Rough figures, taken from calculations and perturbed at random

4H-SiC (P63mc), N substituting for C directly beside substitutional Cl on the C site by approximate HSE06 -> ε(+3/+2) referenced to the valence band edge 1.48 eV
zinc-blende GaAs, La in interstitial configuration with charge +3 by approximate HSE06 -> migration barrier (in all three dimensions) 1.03 eV
monoclinic HfO2, first-neighbour pair formed by Si substituting for Hf and Nb substituting for Hf by approximate HSE06 -> E(+1/0) − E_VBM 4.24 eV
HfSiO4 (I41/amd), La_Hf-Ti_Hf complex by approximate HSE06 -> reaction energy gain for La_Hf(-1) + Ti_Hf(-2) → La_Hf–Ti_Hf(-3) -0.44 eV
cubic Y2O3, single Y vacancy and the H_i defect side by side by approximate HSE06 (remark: the host may rearrange around v_Y–H_i(+2); the host may rearrange around v_Y(+1)) -> stabilization energy of the pair in v_Y(+1) + H_i(+1) → v_Y–H_i(+2) 1.51 eV
TiO2, +3 state of Cr on interstitial sites, rutile, unpaired electrons: 3 by approximate HSE06 (remark: By the program's test, r2SCAN's top is a crossing of two electronic states, and not a smooth saddle) -> migration barrier (along [0 0 1]) 1.66 eV
zinc-blende BN, Mg_B-V_N pair by approximate HSE06 (remark: v_N can rearrange into a lower defect) -> pair binding energy (Mg_B(-1) + v_N(+2) → Mg_B–v_N(+1)) 3.72 eV
SnO2, +3 state of interstitially diffusing Fe, rutile, unpaired electrons: 5 by approximate r2SCAN -> migration barrier (along [0 0 1]) 0.84 eV
monoclinic ZrO2 (P21/c), substitutional F on the O sublattice beside a F atom occupying an O site by approximate HSE06 -> thermodynamic +1/0 level above the valence band 5.37 eV
diamond cubic Si (Fd-3m), B in place of one Si atom paired with a Si vacancy by approximate HSE06 -> binding energy evaluated at the valence band's top 0.85 eV
w-AlN, first-neighbour pair formed by the N interstitial and an interstitial H atom by approximate HSE06 -> complex binding energy for total charge +1 1.37 eV
β-Ga2O3 (C2/m), Be on Ga's site next to Ti on Ga's site by approximate HSE06 -> binding energy for Be_Ga(-1) + Ti_Ga(+1) → Be_Ga–Ti_Ga(0) 0.87 eV